Estimates, from a fitted model

Columns: ML-estimated band-gap energy [electron volts]; ML-estimated static relative permittivity; ML-estimated volume per atom [Å^3]; ML-estimated bulk modulus K [GPa]
LiNb0.96P0.04Y0.0076O3 is 3.86, 38.6, 10.67, 121
ZnAs2Se4 is 1.49, 18.3, 24.8, 25.0
NaH4F5 is 11.16, 4.37, 10.64, 16.1
Ho3Ga0.9Au0.1S6 is 2.69, 13.6, 22.0, 78
TbV2AlO8 is 3.18, 10.8, 12.54, 128
Ag0.45Cu2.55S4Ta is 2.73, 6.2, 20.8, 41.4
ZnTe3Hg2 is 0.35, 16.2, 31.6, 43.8
cubic Rb2AgBiCl6 (space group Fm-3m) is 2.68, 11.8, 30.5, 26.8
Yb2Hf2O5Te2 is 1.60, 20.7, 17.21, 91
Sr1.96Ba0.04V2O7 is 3.00, 9.8, 14.69, 57
GeBiAsO6 is 3.80, 25.8, 12.05, 152
cubic Cs2NaAuCl6 (space group Fm-3m) is 1.97, 6.3, 29.2, 17.4
SrSi0.5Ti0.5O3 is 3.23, 46.0, 11.03, 180
Cu0.6I2Ni0.4 is 1.16, 8.1, 31.1, 19.8
Ba2YbSb3Ge3O15 is 3.34, 12.8, 15.41, 75
K6Hf2Te7 is 2.01, 7.8, 39.9, 13.8